Estimates, from a fitted model

For each compound: ML-estimated Debye temperature Θ_D [K]; ML-estimated tensile modulus [GPa]
Sr0.985Ba0.007V0.9Mo0.1O2.91, 547, 210
KTm(MoO4)2 [C2/c], 307, 69
LuAlFe4, 374, 170
Ga0.05In0.95Bi, 131, 39
SmInPd [P-62m], 208, 79
YCr2Bi2Se2O4, 257, 110
ZnCo, 401, 160
SrAl0.97Ga0.03Ge, 253, 80
Sr3.5Ir10.5P7, 283, 190
Sc3Ti3GaCoC6, 630, 290
Nb0.73Mo0.27, 308, 140
Ce3O2C6, 334, 110
MgZn2P2 [I4/mmm], 385, 100
BaCo2Y2 [I4/mmm], 182, 38
ZrBTi2, 421, 170
Ni4Sb9.64Sn2.36, 238, 100
Sc0.96Cr0.04S, 457, 150
SrCuGe3, 307, 90
NdF0.1B5.9, 686, 260
Ga2S0.24O2.76, 507, 180
Nb5Sn1.3Si0.7Al, 379, 230
NbTe5Pd, 172, 48
tellurium(IV) bromide (TeBr4), 113, 15
TaTeSi, 231, 90
Ba4KGaO8, 276, 75
BaSn4, 179, 44
ScZnBi, 241, 100
CuIr2Te3.91S0.09, 160, 66
Nd3(C3Ru4)2, 384, 220
Ba4Rh3O10, 305, 100
SrCr2P2, 345, 100
Zr0.24Ni2Sn2.76, 296, 140